Machine-learning estimates, not calculations

Crystal  Functional  Remark  Result
Os(0001) on LaScO3(010) (orthorhombic perovskite structure)  estimated r2SCAN+rVV10  this method failed a lab check: a work of adhesion's change between two substrates  work of interfacial separation per unit area 1.47 J m-2
NaAlF₄ (010) [Cmcm]/PbS (110) [Fm3̄m] stack  estimated r2SCAN+rVV10  -  interface separation energy 0.32 J m-2
CuAlTe₂ (110) [I4̄2d]/AgInSe₂ (110) [I4̄2d] stack  estimated r2SCAN+rVV10  -  interface separation energy 0.99 J m-2
Fm-3m Co2MnGe(111) on P42/nmc Nb4O5(201)  estimated r2SCAN+rVV10  -  interface separation energy 2.85 J m-2
AuZn (110) [Pm3̄m]/TbPO₄ (100) [I4₁/amd] stack  estimated r2SCAN+rVV10  this method failed a lab check: work of separation  interface separation energy 0.71 J m-2
PtGe (001) [Pnma]/Ta₂C (011̄1) [P3̄m1] stack  estimated r2SCAN+rVV10  -  interface separation energy 2.98 J m-2
LaRh (010) [Cmcm]/MgSb₂O₆ (001) [P4₂/mnm] stack  estimated r2SCAN+rVV10  this method failed a lab check: work of separation  interface separation energy 3.76 J m-2
Im-3m V(111) on P63/mmc TaS2(0001)  estimated r2SCAN+rVV10  -  interface separation energy 3.13 J m-2
Li (100) [Im3̄m]/NdGa₂ (101̄2) [P6/mmm] stack  estimated r2SCAN+rVV10  -  interface separation energy 1.77 J m-2
Im-3m Ta(100) on Pm-3m TiRe(100)  estimated r2SCAN+rVV10  -  interface separation energy 5.73 J m-2
WN (0001) [P6̄m2]/CsPbBr₃ (100) [Pm3̄m] stack  estimated r2SCAN+rVV10  this method failed a lab check: work of separation  interface separation energy 1.18 J m-2
Cmcm Fe3Al2Si4(001) on P-3m1 ZrTe2(0001)  estimated r2SCAN+rVV10  -  interface separation energy 1.16 J m-2
Rh (001)/Ti-terminated 312 MAX-type Ti₃SiC₂ (0001)  estimated r2SCAN+rVV10  this method has passed no lab check, and failed one on pairs that react  work of interfacial separation per unit area 6.35 J m-2
Pb(001) on CoSi(001) (FeSi structure)  estimated r2SCAN+rVV10  this method has passed no lab check, and failed one on pairs that react  work of interfacial separation per unit area 1.54 J m-2
AlTi₄N₃ (0001) [P6₃/mmc]/HfS₂ (0001) [P3̄m1] stack  estimated r2SCAN+rVV10  this method failed a lab check: work of separation  interface separation energy 2.38 J m-2
R-3m RbLaS2(10-14) on P42/nmc ZrO2(100)  estimated r2SCAN+rVV10  -  interface separation energy 0.66 J m-2
MoP (101̄1) [P6̄m2]/TbAs (100) [Fm3̄m] stack  estimated r2SCAN+rVV10  -  interface separation energy 2.16 J m-2
I4/mcm Zr2Si(211) on Pm-3m MgAu(110)  estimated r2SCAN+rVV10  -  interface separation energy 2.45 J m-2
ScB₁₂ (110) [Fm3̄m]/TaN (112̄0) [P6̄m2] stack  estimated r2SCAN+rVV10  -  interface separation energy 4.05 J m-2
LaPb₃ (111) [Pm3̄m]/Ca (111) [Fm3̄m] stack  estimated r2SCAN+rVV10  -  interface separation energy 1.42 J m-2
Al (100) [Fm3̄m]/HfGe₂ (010) [Cmcm] stack  estimated r2SCAN+rVV10  -  interface separation energy 2.3 J m-2
Ca (110) [Fm3̄m]/MgGeP₂ (101) [I4̄2d] stack  estimated r2SCAN+rVV10  this method failed a lab check: work of separation  interface separation energy 2.12 J m-2
P4/mmm Ba2Nb5O9(001) on P-4m2 AlInP2(001) [zincblende (100)]  estimated r2SCAN+rVV10  this method failed a lab check: work of separation  interface separation energy 1.3 J m-2
La (001)/WC-terminated ζ-Fe2N-type W₂C (110)  estimated r2SCAN+rVV10  this method has passed no lab check, and failed one on pairs that react  work of interfacial separation per unit area 3.28 J m-2
RbPrSe₂ (101̄1) [R3̄m]/CdSiAs₂ (110) [I4̄2d] stack  estimated r2SCAN+rVV10  -  interface separation energy 0.32 J m-2
CsH (110) [Fm3̄m]/ZnF₂ (100) [P4₂/mnm] stack  estimated r2SCAN+rVV10  -  interface separation energy 1.31 J m-2
Fd-3m ScNi2(111) on Pnma Sb2Se3(100)  estimated r2SCAN+rVV10  this method failed a lab check: work of separation  interface separation energy 2.79 J m-2
Fd-3m Si(111) on Fm-3m RbBr(100)  estimated r2SCAN+rVV10  -  interface separation energy 0.38 J m-2
I4/m Nb4N5(100) on P-62m CaAgP(10-10)  estimated r2SCAN+rVV10  this method failed a lab check: work of separation  interface separation energy 2.27 J m-2
P63/mmc Pt2B(0001) on P-3m1 Sc2C(0001)  estimated r2SCAN+rVV10  -  interface separation energy 4.43 J m-2
ZrSi₂ (010) [Cmcm]/Ba₂BiSbO₆ (112̄0) [R3̄] stack  estimated r2SCAN+rVV10  this method failed a lab check: work of separation  interface separation energy 2.89 J m-2
Hf₂S (101̄2) [P6₃/mmc]/ZnF₂ (110) [P4₂/mnm] stack  estimated r2SCAN+rVV10  this method failed a lab check: work of separation  interface separation energy 2.34 J m-2